Output of a DFT surrogate (not first-principles results)

monoclinic titanium copper selenide Ti8Cu3Se in C2/m, monoclinic; ML-HSE06+D3; atomic volume: 15 A^3/atom
Sc2AlAs in Cmcm; ML-r2SCAN meta-GGA; interband imaginary permittivity ε″ at 1 eV: 16
orthorhombic CuSbS2 (001) with a vacancy-ordered double perovskite Cs2ZrCl6 (110) overlayer, fit 2; ML-r2SCAN+rVV10 with HSE06 band edges; CBO (film relative to the substrate): 0.7 eV
orthorhombic V3Ir intermetallic in Cmcm, orthorhombic; ML-r2SCAN meta-GGA; lowest bare plasma energy over all polarisations: 3.8 eV
AlInCo2Si4N2 in P-3m1; ML-r2SCAN meta-GGA; hyperbolic window width: 0.04 eV
monoclinic SiGaO4 in P2/c, monoclinic, temp. 300 K; ML-r2SCAN+U; lattice heat diffusivity: 4 mm²/s
orthorhombic calcium palladium phosphide CaPd5P2 in Immm, orthorhombic; ML-r2SCAN meta-GGA; ρλ product along the best axis: 14 ×10⁻¹⁶ Ω m²
NiAl (110) on a MnP-structured NiGe (111) substrate; ML-r2SCAN+rVV10; interfacial distance: 1.9 Å